Estimates only: a machine-learned model predicted what each named method would give, and no value below is a calculation or measurement. Some random noise has been added.

Density functional theory with ML-HSE06 puts the binding energy (separated minus paired, all defects neutral) for germanium with one W atom in an interstitial position sitting right next to an interstitial Li atom at about 0.4 eV.
According to ML-HSE06, the pair binding strength (energy by which the neutral pair lies below its separate neutral constituents) for the Ti_Mo substitutional defect and an empty Mo lattice site side by side in monolayer MoS2 equals 0.6 eV.
The neutral-state binding energy obtained with ML-HSE06 for the Al_i defect paired with the Li interstitial at nearest-neighbour distance in HfZrO4 is -0.1 eV.
With exchange and correlation described by ML-HSE06, the cumulative binding energy for the Bi3SnV complex in Ge (Fd-3m) (remark: all defects neutral) is 5.07 eV.
Question: For a complex of the N interstitial and one Mg atom in place of a host Ge atom at nearest-neighbour separation in SiGe, ordered as zinc blende (the real alloy is random) (remark: all defects neutral), what is the binding energy in ML-HSE06? Answer: 2.4 eV.
Result for an interface holding B at 4.6 atoms per nm² between Cu(001) and VSi-ended V3Si(001) (A15 structure) (remark: not checked against measurements), ML-r2SCAN level, relaxed film-substrate work of separation: 3.53 J/m².
When the V3Ge (relaxed from COD 1538974)/Si(001) interface with Au at an interstitial site (remark: an idealized interface) is treated with ML-r2SCAN, the solute segregation energy (energy with the dopant at its preferred interface site less that with it in the semiconductor) is about -3.10 eV.
For reference, the ML-r2SCAN+rVV10 relaxed interfacial work of separation for the W(110)/TaN-ended Ta2N(10-11) (ε-Fe2N structure) interface with a sheet density of 9.9e14 C atoms per cm² (remark: this method has passed no lab check, and failed one on pairs that react) is 3.4 J/m².
With the ML-HSE06 functional, the neutral complex binding energy for a single N interstitial paired with substitutional Mn on the Ge site at nearest-neighbour distance in SiGe (F-43m) works out to 2.2 eV.
The predicted segregation energy per dopant atom for the Be-on-Si substitution at the interface between YAs and Si(001) (remark: an idealized interface), using ML-r2SCAN, is -1.3 eV.
